Estimated by a model fitted to DFT

According to ML-estimated r²SCAN+rVV10, SrMg₂Bi₂(0001) [P-3m1] deposited on MgCl₂(0001) [P-3m1] has a work of separation of 0.18 J/m2.
According to ML-estimated r²SCAN+rVV10, I4/mmm Ba2HfS4(001) on I-4 ZnAl2Se4(100) has a work of separation of 0.2 J/m2.
According to ML-estimated r²SCAN+rVV10, Fd-3m Bi2Ru2O7(110) on Ama2 Sr2SnS4(010) (remark: this method failed a lab check: work of separation) has a work of separation of 0.96 J/m2.
At the ML-estimated r²SCAN+rVV10 level, P42/nmc ZrO2(100) on I4/mcm CsN3(110) shows a work of separation of 0.37 J/m2.